Estimated by a model fitted to DFT

When a N_i-Ni_i pair in diamond cubic silicon (space group Fd-3m) is calculated with ML-predicted HSE06 (remark: shallow levels aren't counted), the transition level above valence band (0/-1) is 0.76 eV.

We ran surrogate HSE06 on a C_i-Fe_i pair in 4H-silicon carbide (remark: shallow levels aren't counted) and found that its transition level above valence band (+1/0) is 1.77 eV.

We ran surrogate HSE06 on a Li_i-N_i pair in alpha-quartz silica (remark: shallow levels aren't counted) and found that its transition level above valence band (+2/+1) is 1.07 eV.

We ran estimated HSE06 on a Lu_Hf-S_O pair in o-hafnium oxide (space group Pca21) (remark: shallow levels aren't counted) and found that its transition level above valence band (+7/+5) is 0.61 eV.